Estimated by a model fitted to DFT

Formula & Method & Remark & Work of separation [J/m²] \\
\hline
rhombohedral TeO$_3$(01$\bar{1}$2)/orthorhombic ZnSiN$_2$(010) interface & ML-r2SCAN+rVV10 & - & 3.2 \\
Sc(0001) on NaTaO3(001) (orthorhombic perovskite structure) & ML-r2SCAN+rVV10 & this method failed a lab check: a work of adhesion's change between two substrates & 2.5 \\